Q: What does ML-r²SCAN give for ReY in contact with a-ZrO₂, with 7 O/nm² at the interface (remark: a learned potential made the glass)?
A: The W_sep (unrelaxed) is 3.68 J m⁻².

Q: What does ML-r²SCAN give for V₃Sb in contact with a-HfO₂ (remark: a learned potential made the glass)?
A: The W_sep (unrelaxed) is 1.11 J m⁻².

Q: What does ML-r²SCAN give for Hf₃Sn in contact with a-HfO₂ (remark: a learned potential made the glass)?
A: The W_sep (unrelaxed) is 2.83 J m⁻².

Task: estimate the ML-r²SCAN result for crystalline MoWN₂ in contact with a-SiO₂ (remark: a learned potential made the glass).
Answer: W_sep (unrelaxed) 1.12 J m⁻²

Task: estimate the ML-r²SCAN result for Ti3Nb on amorphous HfSiO4 (remark: a learned potential made the glass).
Answer: W_sep (unrelaxed) 3.11 J m⁻²

Q: What does ML-r²SCAN give for Sr₃Ga in contact with a-ZrO₂ (remark: a learned potential made the glass)?
A: The W_sep (unrelaxed) is 3.00 J m⁻².

Q: What does ML-r²SCAN give for CdNi in contact with a-HfSiO₄, with 7 O/nm² at the interface (remark: a learned potential made the glass)?
A: The W_sep (unrelaxed) is 1.87 J m⁻².

Task: estimate the ML-r²SCAN result for Sc₃Mg in contact with a-ZrO₂, with 7 O/nm² at the interface (remark: a learned potential made the glass).
Answer: W_sep (unrelaxed) 3.91 J m⁻²